Surrogate-model predictions for possibly hypothetical materials

When InAs/In0.4375Ga0.5625As on InAs(001) is calculated with ML-HSE06 + spin-orbit coupling (remark: this method failed a lab check), the Ec(In0.4375Ga0.5625As) - Ec(InAs) is 0.1 eV.

We ran ML-r²SCAN on a-Hf0.76Y0.24O1.88 (remark: a learned potential made the glass) and found that its ε(0) is 19.